Estimated by a model fitted to DFT

Within ML-predicted r²SCAN+rVV10, Cmcm TaB (010) on Fm-3m CoSi2 (111) is found to have a work of separation (WoS) of 4.8 J/m^2.

Y(0001) on RuB2(110) (ruthenium diboride structure) was studied in ML-predicted r²SCAN+rVV10 (remark: this method has passed no lab check, and failed one on pairs that react), where its interfacial cleavage energy equals 3.8 J/m^2.

P63/mmc Ru2B3 (10-10) on P6/mmm TiB2 (10-12) was studied in ML-predicted r²SCAN+rVV10, where its work of separation (WoS) equals 4.9 J/m^2.

Within ML-predicted r²SCAN+rVV10, Fddd SrN6 (001) on I4/mmm Ba2ZnN2 (001) is found to have a work of separation (WoS) of 0.7 J/m^2.

Pm-3m NdHg (110) on Pm-3m SrTiO3 (110) was studied in ML-predicted r²SCAN+rVV10 (remark: this method failed a lab check: work of separation), where its work of separation (WoS) equals 2 J/m^2.

Within ML-predicted r²SCAN+rVV10, Fm-3m Cu (111) on C2/c Pd5B2 (100) is found to have a work of separation (WoS) of 3.1 J/m^2.

Within ML-predicted r²SCAN+rVV10, Im-3m Mo (111) on Fm-3m CaF2 (111) (remark: this method failed a lab check: work of separation) is found to have a work of separation (WoS) of 0.7 J/m^2.

the diamond-type C (001)–Li (110) interface was studied in ML-predicted r²SCAN+rVV10 (remark: this method failed its lab check), where its interfacial cleavage energy equals 2.6 J/m^2.

Fd-3m YNi2 (111) on I4/mmm WSi2 (101) was studied in ML-predicted r²SCAN+rVV10, where its work of separation (WoS) equals 3.7 J/m^2.

Pm-3m TbHg(110) on P-4m2 Si3Ge(110) [diamond structure (100)] was studied in ML-predicted r²SCAN+rVV10 (remark: this method failed a lab check: work of separation), where its work of separation (WoS) equals 2.3 J/m^2.

Pbcn W2C (111) on P63/mmc Ta2AlC (0001) was studied in ML-predicted r²SCAN+rVV10, where its work of separation (WoS) equals 4.9 J/m^2.

Within ML-predicted r²SCAN+rVV10, R-3m Ti8C5 (01-12) on Fm-3m NaCl (100) (remark: this method failed a lab check: work of separation) is found to have a work of separation (WoS) of 0.4 J/m^2.

P-3m1 AgScSe2 (0001) on Pnma BaCl2 (100) was studied in ML-predicted r²SCAN+rVV10, where its work of separation (WoS) equals 0.4 J/m^2.

Within ML-predicted r²SCAN+rVV10, P-3m1 Ta2C (0001) on Cmcm ScGe2 (010) is found to have a work of separation (WoS) of 4.7 J/m^2.

I41/amd Sn (101) on R-3m PtCoO2 (0001) was studied in ML-predicted r²SCAN+rVV10, where its work of separation (WoS) equals 4.2 J/m^2.

Within ML-predicted r²SCAN+rVV10, P-3m1 PtSe2 (0001) on P-3m1 Li2CeP2 (0001) (remark: this method failed a lab check: work of separation) is found to have a work of separation (WoS) of 0.5 J/m^2.